ML estimates for possibly hypothetical materials (not first-principles results)

| formula | method | Gibbs free energy of grain boundary segregation [eV] |
|---|---|---|
| Ir dissolved in Mo at 600 K | ML-r2SCAN | -1.28 |